C18H20Ag2N8 (space group P-1) by ML-r²SCAN+rVV10 → energy separation between the two lowest conduction bands 0.26 eV
BeAl2SnN4 (space group I-42m) by ML-DFT-r2SCAN → energy separation between the two lowest conduction bands 1.63 eV
CsNa3Se2 (space group P-4m2) by ML-r²SCAN+rVV10 → energy separation between the two lowest conduction bands 1.11 eV
Sb2S3 (space group R-3m) by ML-r²SCAN+rVV10 → energy separation between the two lowest conduction bands 0.66 eV
K9Rb3C2S10 (space group P-1) by ML-r²SCAN+rVV10 → energy separation between the two lowest conduction bands 0.11 eV
CaB2C2 (space group I4/mcm) by ML-DFT-r2SCAN → energy separation between the two lowest conduction bands 2.03 eV
RbAgTe3W (space group P1) by ML-r²SCAN+rVV10 → energy separation between the two lowest conduction bands 0.31 eV
Mg3SiN3F (space group P2/m) by ML-DFT-r2SCAN → energy separation between the two lowest conduction bands 1.32 eV
CaPbF6 (space group R-3) by ML-DFT-r2SCAN → energy separation between the two lowest conduction bands 4.25 eV
Ba10SrB4H4O19 (space group P-3m1) by ML-r²SCAN+rVV10 → energy separation between the two lowest conduction bands 0.20 eV
ScAgCr2O8 (space group P-3m1) by ML-DFT-r2SCAN → energy separation between the two lowest conduction bands 0.04 eV
Ga2Te3 (space group P2_1/m) by ML-r²SCAN+rVV10 → energy separation between the two lowest conduction bands 0.09 eV